# Values estimated by a neural network for real and hypothetical materials (not calculations)

[ML-r2SCAN] Fe₈₀B₁₂Ta₈ metallic glass (remark: a learned potential made the glass): energy of formation = 0.08 eV per atom
[ML-r2SCAN] amorphous Ni54Ta27P19 (remark: a learned potential made the glass): energy of formation = -0.40 eV per atom
[ML-r2SCAN+rVV10] amorphous Ge13Si23As7Se57 (remark: a learned potential made the glass): energy of formation = -0.26 eV per atom
[ML-r2SCAN+rVV10] a-Ta₂O₅-Al₂O₃-TiO₂ (molar ratio 36.1:27.9:36.1) (remark: a learned potential made the glass): energy of formation = -3.14 eV per atom